Machine-learning estimates, not calculations

## TmAu(110) (Pm-3m)/HfB2(10-11) (P6/mmm) interface
ML-predicted r²SCAN+rVV10 results
interfacial work of separation: 2.83 J m⁻²

## NiS(11-20) (R3m)/TaB2(0001) (P6/mmm) interface
ML-predicted r²SCAN+rVV10 results
interfacial work of separation: 3.86 J m⁻²

## R-3m Bi(01-12) on Fm-3m Mg2Si(110)
ML-predicted r²SCAN+rVV10 results
remark: this method failed a lab check: work of separation
interfacial work of separation: 0.96 J m⁻²

## PtTe(0001) (R-3m)/ZrGeO4(001) (I41/a) interface
ML-predicted r²SCAN+rVV10 results
remark: this method failed a lab check: work of separation
interfacial work of separation: 0.37 J m⁻²

## CuAu(101) on Sc2Si2O7(110) (thortveitite structure)
ML-predicted r²SCAN+rVV10 results
remark: this method failed a lab check: a work of adhesion's change between two substrates
interfacial work of separation: 0.66 J m⁻²

## LaNi2(111) (Fd-3m)/Li2S(111) (Fm-3m) interface
ML-predicted r²SCAN+rVV10 results
remark: this method failed a lab check: work of separation
interfacial work of separation: 0.76 J m⁻²

## Fm-3m Al(110) on F-43m BN(110)
ML-predicted r²SCAN+rVV10 results
remark: this method failed a lab check: work of separation
interfacial work of separation: 1.08 J m⁻²

## Mo3B2(110) (P4/mbm)/PdCoO2(01-12) (R-3m) interface
ML-predicted r²SCAN+rVV10 results
interfacial work of separation: 3.8 J m⁻²

## TaAs(103) (I41md)/HfB2(10-11) (P6/mmm) interface
ML-predicted r²SCAN+rVV10 results
interfacial work of separation: 2.5 J m⁻²

## WC(11-20) (P-6m2)/W(110) (Pm-3n) interface
ML-predicted r²SCAN+rVV10 results
interfacial work of separation: 5.66 J m⁻²

## Fm-3m Cu(110) on R-3m Bi(01-12)
ML-predicted r²SCAN+rVV10 results
interfacial work of separation: 1.72 J m⁻²

## TaSb2(10-1) (C2/m)/Ir(111) (Fm-3m) interface
ML-predicted r²SCAN+rVV10 results
interfacial work of separation: 2.6 J m⁻²

## YAg(111) (Pm-3m)/TiB(101) (Pnma) interface
ML-predicted r²SCAN+rVV10 results
interfacial work of separation: 2.81 J m⁻²

## WB(110) with a V(110) overlayer
ML-predicted r²SCAN+rVV10 results
remark: this method has passed no lab check, and failed one on pairs that react
interfacial work of separation: 5.35 J m⁻²

## Pnma NiGe(101) on Im-3m Ta(111)
ML-predicted r²SCAN+rVV10 results
interfacial work of separation: 4.33 J m⁻²

## P6/mmm TaB2(10-11) on P6/mmm LaCu2(0001)
ML-predicted r²SCAN+rVV10 results
interfacial work of separation: 2.9 J m⁻²

## R-3m TlSbTe2(01-12) on F-43m GaAs(111)A
ML-predicted r²SCAN+rVV10 results
interfacial work of separation: 0.73 J m⁻²

## MnPt(001) (P4/mmm)/MnAs(10-10) (P63/mmc) interface
ML-predicted r²SCAN+rVV10 results
interfacial work of separation: 2.52 J m⁻²

## SrO(100) (Fm-3m)/LiH(100) (Fm-3m) interface
ML-predicted r²SCAN+rVV10 results
interfacial work of separation: 0.46 J m⁻²

## MoP(0001) (P-6m2)/Ru(0001) (P63/mmc) interface
ML-predicted r²SCAN+rVV10 results
interfacial work of separation: 5.63 J m⁻²

## ZnAl2S4(111) (Fd-3m)/CaAgP(10-10) (P-62m) interface
ML-predicted r²SCAN+rVV10 results
interfacial work of separation: 1.57 J m⁻²

## SnO(001) (P4/nmm)/SrCaSn(001) (Pnma) interface
ML-predicted r²SCAN+rVV10 results
interfacial work of separation: 0.49 J m⁻²

## Be(10-10) (P63/mmc)/Li2CN2(101) (I4/mmm) interface
ML-predicted r²SCAN+rVV10 results
remark: this method failed a lab check: work of separation
interfacial work of separation: 0.74 J m⁻²

## BaAg5(10-10) (P6/mmm)/Au(111) (Fm-3m) interface
ML-predicted r²SCAN+rVV10 results
interfacial work of separation: 2.05 J m⁻²